Rough figures, taken from calculations and perturbed at random.

The short answer is that the approximate r²SCAN ΔE_seg per defect for a Σ11(332) grain boundary in copper with sulfur replacing the host atom at the small-volume site is about -0.5 eV.
Note that the approximate LDA (VASP, on a learned potential's structure, mesh ang: 32) ΔE_seg per defect for a (10-15) grain boundary in Ru, second form, with O in hole 2 is -2.04 eV.
Method: approximate LDA (VASP, on a learned potential's structure, spin orbit: True); property: ΔE_seg per defect; structure: a Σ19(331) grain boundary in Ir with P in hole 1; value: about -2.21 eV.
With approximate r²SCAN (Ansatz, on a learned potential's structure, coarse mesh), the ΔE_seg per defect for a Σ5(210) rhodium grain boundary with co-segregated interstitial silicon (site 1) and interstitial phosphorus (site 2) is about -0.55 eV.
System: a Σ11(113) GB in Cu with interstitial C at site 2 and substitutional C at the expanded site (4× supercell); functional: approximate r²SCAN; ΔE_seg per defect: -0.7 eV.
In the case of the Ir Σ19(331) GB with interstitial N at site 1, the ΔE_seg per defect from approximate r²SCAN is about -1.1 eV.
The ΔE_seg per defect that approximate LDA (VASP, on a learned potential's structure, mesh ang: 32) assigns to a (31-40) grain boundary in Ru with interstitial S at site 1 is about -2.20 eV.
Question: For a Σ3(112) twin boundary in Mo with N occupying interstitial position 1, what is the ΔE_seg per defect in approximate LDA (VASP, on a learned potential's structure)? Answer: about -1.36 eV.
Density functional theory with approximate LDA (VASP, on a learned potential's structure, grain ang: 13, mesh ang: 32, relaxed ang: 8) puts the ΔE_seg per defect for a Σ5 twist (100) grain boundary in Cu with S in hole 2 and S in hole 3 and C for its roomy atom and its tight atom taken out at -0.1 eV.
The ΔE_seg per defect obtained with approximate r²SCAN (Ansatz, on a learned potential's structure, grain ang: 14, mesh ang: 24, relaxed ang: 10) for a Σ5 (210) CSL boundary in Ir with Cl-for-Ir substitution at the large-volume site is about -2.05 eV.
The approximate r²SCAN (Ansatz, on a learned potential's structure, coarse mesh) value of the ΔE_seg per defect for the Cu Σ3(110) twist GB with substitutional S at the open site is -0.6 eV.
According to approximate r²SCAN, the ΔE_seg per defect for a Σ5(210) grain boundary in Cu with C in hole 2 equals about -0.8 eV.
